A fitted model's guesses

We ran ML-HSE06 + spin-orbit coupling on the CdSe/InAs1−xSbx (x = 0.125) heterojunction, pseudomorphic on InAs(001) (remark: this method failed a lab check) and found that its hole barrier from the first layer into the second is -0.9 eV.

We ran ML-HSE06 + spin-orbit coupling on the Si1−xGex (x = 0.40625)/Al0.1875Ga0.8125As0.75Sb0.25 heterojunction, pseudomorphic on Ge(110) (remark: this method failed a lab check) and found that its hole barrier from the first layer into the second is -0.1 eV.

When In0.375Ga0.625As0.8125Sb0.1875/InP on InP(001) is calculated with ML-HSE06 + spin-orbit coupling (remark: this method failed a lab check), the hole barrier from the first layer into the second is 0.7 eV.

We ran ML-HSE06 + spin-orbit coupling on the HgxMg1−xSe (x = 0.25)/InAs heterojunction, pseudomorphic on InP(001) (remark: this method failed a lab check) and found that its hole barrier from the first layer into the second is -1.3 eV.

When AlAs/In0.5Ga0.5As0.9375P0.0625 on AlAs0.125P0.875(001) is calculated with ML-HSE06 + spin-orbit coupling (remark: this method failed a lab check), the hole barrier from the first layer into the second is -0.7 eV.

We ran ML-HSE06 + spin-orbit coupling on In0.375Ga0.625As/Si0.6875O0.1875Sn0.125 on InP(001) (remark: this method failed a lab check) and found that its hole barrier from the first layer into the second is 0.0 eV.

When In0.875Al0.125As0.125P0.875/Si0.40625Ge0.5Sn0.09375 on InP(001) is calculated with ML-HSE06 + spin-orbit coupling (remark: this method failed a lab check), the hole barrier from the first layer into the second is -0.8 eV.

When the AlAs1−xSbx (x = 0.75)/InAs heterojunction, pseudomorphic on AlSb(001) is calculated with ML-HSE06 + spin-orbit coupling (remark: this method failed a lab check), the hole barrier from the first layer into the second is 0.1 eV.

We ran ML-HSE06 + spin-orbit coupling on the InxGa1−xSb (x = 0.4375)/In0.4375Al0.375Ga0.1875As0.75Sb0.25 heterojunction, pseudomorphic on GaSb(001) (remark: this method failed a lab check) and found that its hole barrier from the first layer into the second is 0.6 eV.

We ran ML-HSE06 + spin-orbit coupling on the GaAs/AlP1−xSbx (x = 0.625) heterojunction, pseudomorphic on InP(001) (remark: this method failed a lab check) and found that its hole barrier from the first layer into the second is 0.2 eV.

We ran ML-HSE06 + spin-orbit coupling on the AlxGa1−xSb (x = 0.875)/GaP heterojunction, pseudomorphic on GaSb(001) (remark: this method failed a lab check) and found that its hole barrier from the first layer into the second is 0.1 eV.

When the AlN/Mg0.1875Cd0.25Zn0.5625O heterojunction, pseudomorphic on Cd0.1875Zn0.8125O(0001) is calculated with ML-HSE06 + spin-orbit coupling (remark: this method failed a lab check), the hole barrier from the first layer into the second is -0.2 eV.

When the InP1−xSbx (x = 0.125)/In0.125Al0.125Ga0.75As0.5Sb0.5 heterojunction, pseudomorphic on GaSb(110) is calculated with ML-HSE06 + spin-orbit coupling (remark: this method failed a lab check), the hole barrier from the first layer into the second is -0.4 eV.

We ran ML-HSE06 + spin-orbit coupling on the InxAl1−xAs (x = 0.5)/InxGa1−xP (x = 0.875) heterojunction, pseudomorphic on AlAs0.5625Sb0.4375(110) (remark: this method failed a lab check) and found that its hole barrier from the first layer into the second is 0.2 eV.

We ran ML-HSE06 + spin-orbit coupling on the Hg0.3125Zn0.6875S0.3125Se0.6875/GaAs1−xPx (x = 0.4375) heterojunction, pseudomorphic on GaAs(001) (remark: this method failed a lab check) and found that its hole barrier from the first layer into the second is -0.5 eV.

We ran ML-HSE06 + spin-orbit coupling on the InxGa1−xAs (x = 0.6875)/In0.3125Al0.6875As0.5Sb0.5 heterojunction, pseudomorphic on InP(001) (remark: this method failed a lab check) and found that its hole barrier from the first layer into the second is -0.2 eV.

We ran ML-HSE06 + spin-orbit coupling on the In0.5Ga0.5As0.1875Sb0.8125/InxGa1−xAs (x = 0.75) heterojunction, pseudomorphic on InAs(001) (remark: this method failed a lab check) and found that its hole barrier from the first layer into the second is 0.6 eV.

When the GaAs1−xPx (x = 0.1875)/AlAs1−xPx (x = 0.0625) heterojunction, pseudomorphic on GaP0.875Sb0.125(001) is calculated with ML-HSE06 + spin-orbit coupling (remark: this method failed a lab check), the hole barrier from the first layer into the second is 0.5 eV.

When the Al0.625Ga0.375As0.9375P0.0625/In0.0625Al0.125Ga0.8125As heterojunction, pseudomorphic on GaAs(110) is calculated with ML-HSE06 + spin-orbit coupling (remark: this method failed a lab check), the hole barrier from the first layer into the second is -0.3 eV.

We ran ML-HSE06 + spin-orbit coupling on In0.25Ga0.75As/MgS0.875Te0.125 on GaAs(110) (remark: this method failed a lab check) and found that its hole barrier from the first layer into the second is 1.7 eV.

We ran ML-HSE06 + spin-orbit coupling on In0.1875Al0.8125As0.75P0.25/GaAs0.8125P0.1875 on AlAs0.875Sb0.125(001) (remark: this method failed a lab check) and found that its hole barrier from the first layer into the second is -0.5 eV.

When the ZnxCd1−xSe (x = 0.375)/InxAl1−xAs (x = 0.5) heterojunction, pseudomorphic on InP(001) is calculated with ML-HSE06 + spin-orbit coupling (remark: this method failed a lab check), the hole barrier from the first layer into the second is -0.6 eV.

When Al0.4375Ga0.5625Sb/AlSb on GaAs0.25Sb0.75(001) is calculated with ML-HSE06 + spin-orbit coupling (remark: this method failed a lab check), the hole barrier from the first layer into the second is 0.3 eV.

We ran ML-HSE06 + spin-orbit coupling on Cd0.8125Mg0.1875Se/In0.3125Al0.6875As0.5625Sb0.4375 on InP(001) (remark: this method failed a lab check) and found that its hole barrier from the first layer into the second is -1.2 eV.